Formula, Space group, System, Functional, Surface energy per unit area [J m⁻²]
PbNiB2O6, "R-3, #148", (10-14) facet, ML-r2SCAN, 0.9